{"formula": "Cr5Cu17S14", "sg": "P2", "xc": "ML-r²SCAN", "remark": "without LO-TO splitting", "maximum zone-center phonon frequency (no LO-TO splitting) [cm⁻¹]": 402}
{"formula": "LaFeF6", "sg": "Fm-3m", "xc": "ML-HSE06", "predicted E_gap [eV]": 5.67}